Rough figures, taken from calculations and perturbed at random

{"formula": "hexagonal La2O3", "case": "Sr replacing a La atom next to Y on the La site", "xc": "approximate HSE06", "remark": "the host may rearrange around Sr_La–Y_La(+1)", "energy lowering upon pairing, Sr_La(0) + Y_La(+1) → Sr_La–Y_La(+1) [eV]": 0.34}
{"formula": "Hf0.5Zr0.5O2 in hafnia's polar orthorhombic form, with Hf and Zr in alternate (001) planes", "case": "complex of Al substituting for Zr and Si at a Hf site", "xc": "approximate HSE06", "remark": "some electrons of Al_Zr–Si_Hf(-2) may be the host's own; some electrons of Al_Zr–Si_Hf(-3) may be the host's own", "ε(-2/-3) referenced to the valence band edge [eV]": 4.73}
{"formula": "bulk hexagonal BN", "case": "complex of O on the N sublattice and substitutional Mg on the B site at nearest-neighbour separation", "xc": "approximate HSE06", "binding energy of the +1 complex [eV]": 2.19}
{"formula": "o-HfO2", "sg": "Pca21", "case": "Al on the Hf sublattice paired with Ta at a site normally held by Hf at nearest-neighbour distance", "xc": "approximate HSE06", "fixed-charge binding energy for Al_Hf(-1) + Ta_Hf(+1) → Al_Hf–Ta_Hf(0) [eV]": 0.63}
{"formula": "4H-SiC", "case": "H_i defect directly beside one H atom in an interstitial position", "xc": "approximate HSE06", "equilibrium binding energy at the conduction band's bottom [eV]": -0.73}
{"formula": "hafnon, HfSiO4", "case": "N_O-Ti_Hf pair", "xc": "approximate HSE06", "transition level above valence band (-1/-2) [eV]": 4.4}
{"formula": "rhombohedral lanthanum aluminum oxide", "case": "interstitial vanadium diffusion, 2+ charge state, unpaired electrons: 3", "xc": "approximate r²SCAN", "[1 2 -1] migration barrier [eV]": 0.79}
{"formula": "Ge-I", "case": "H atom at an interstitial site beside In at a Ge site", "xc": "approximate HSE06", "binding energy with pair and constituents neutral [eV]": 1.6}
{"formula": "cubic diamond (C)", "case": "substitutional Al on the C sublattice paired with a missing C atom", "xc": "approximate HSE06", "binding energy (positive if they attract) (between neutral defects) [eV]": 6.61}
{"formula": "wurtzite BeO", "case": "nearest-neighbour configuration of a vacant O site and B at a site normally held by Be", "xc": "approximate HSE06", "remark": "B_Be–v_O can rearrange into a lower defect", "binding energy for E_F pinned at the valence band's top [eV]": -1.02}
{"formula": "β-Si3N4", "case": "nearest-neighbour pair of the Si-on-N substitution and substitutional P on the Si site", "xc": "approximate HSE06", "remark": "some electrons of P_Si–Si_N(-3) may be the host's own; P_Si–Si_N can rearrange into a lower defect", "association energy for P_Si(-2) + Si_N(-1) → P_Si–Si_N(-3) [eV]": 3.65}
{"formula": "rutile GeO2", "sg": "P42/mnm", "case": "1NN complex of a single Ge vacancy with As occupying one Ge site", "xc": "approximate HSE06", "remark": "As_Ge–v_Ge(+1) can rearrange into a lower defect; the host may rearrange around As_Ge–v_Ge(+1); As_Ge–v_Ge can rearrange into a lower defect; v_Ge(0) can rearrange into a lower defect; the host may rearrange around v_Ge(0); v_Ge can rearrange into a lower defect", "charge-conserving binding energy for As_Ge(+1) + v_Ge(0) → As_Ge–v_Ge(+1) [eV]": -0.17}
{"formula": "GaSb", "sg": "F-43m", "case": "migration of interstitial Ni, zinc-blende, charge 0", "xc": "approximate r2SCAN", "migration barrier (in all three dimensions) [eV]": 0.19}
{"formula": "monoclinic ZrO2", "case": "nearest-neighbour pair of Ga on the Zr sublattice and the F interstitial", "xc": "approximate HSE06", "remark": "the host may rearrange around F_i(0); F_i can rearrange into a lower defect", "binding energy, neutral complex from neutral partners [eV]": 1.82}
{"formula": "cubic Y2O3", "sg": "Ia-3", "case": "complex of substitutional aluminum on the yttrium sublattice and hafnium at an yttrium site", "xc": "approximate HSE06", "stabilization energy of the pair in Al_Y(0) + Hf_Y(0) → Al_Y–Hf_Y(0) [eV]": 0.35}
{"formula": "wurtzite AlN", "case": "B_Al-Si_Al pair", "xc": "approximate HSE06", "binding energy when E_F lies at mid-gap [eV]": -0.02}
{"formula": "beta-Ga2O3", "sg": "C2/m", "case": "nearest-neighbor pair of N substituting for O and Cl at an O site", "xc": "approximate HSE06", "remark": "Cl_O–N_O(+4) may not be converged", "ε(+4/+2) referenced to the valence band edge [eV]": -0.37}
{"formula": "SiGe, ordered as zinc blende (the real alloy is random)", "case": "single Sn atom replacing Ge directly beside O at an interstitial site", "xc": "approximate HSE06", "remark": "Sn_Ge–O_i(0) can rearrange into a lower defect; Sn_Ge(0) can rearrange into a lower defect", "binding energy for all-neutral constituents [eV]": -0.37}
{"formula": "α-quartz SiO2", "sg": "P3221", "case": "nearest-neighbor pair of a missing Si atom and As at a Si site", "xc": "approximate HSE06", "remark": "As_Si–v_Si(+1) may not be converged", "complex binding energy, As_Si(+1) + v_Si(0) → As_Si–v_Si(+1) [eV]": 0.93}
{"formula": "InGaZnO4", "sg": "P2/m", "case": "W at a site normally held by In adjacent to Li occupying one Zn site, an ordered alloy", "xc": "approximate HSE06", "remark": "W_In(+3) may not be converged", "binding energy (positive if they attract) (Li_Zn(-1) + W_In(+3) → Li_Zn–W_In(+2)) [eV]": 0.82}
{"formula": "α-Al2O3", "case": "complex of C on the O sublattice and La substituting for Al at nearest-neighbour separation", "xc": "approximate HSE06", "remark": "C_O–La_Al(+6) may not be converged; the host may rearrange around C_O–La_Al(+6); C_O(+6) may not be converged", "binding energy (positive if they attract) (C_O(+6) + La_Al(0) → C_O–La_Al(+6)) [eV]": 1.82}
{"formula": "zinc-blende BAs", "case": "interstitial H", "xc": "approximate HSE06", "0/-1 ionization level above the VBM [eV]": 1.13}
{"formula": "cubic Sc2O3", "case": "Al_Sc-Al_Sc pair", "xc": "approximate HSE06", "thermodynamic charge transition level (0/-1) from the valence band [eV]": 5.98}
{"formula": "zinc-blende InP", "sg": "F-43m", "case": "S substituting for P and a vacancy left by a missing In atom on neighbouring sites", "xc": "approximate HSE06", "remark": "S_P–v_In can rearrange into a lower defect; v_In can rearrange into a lower defect", "energy gain upon S_P(+1) + v_In(-3) → S_P–v_In(-2) [eV]": 1.57}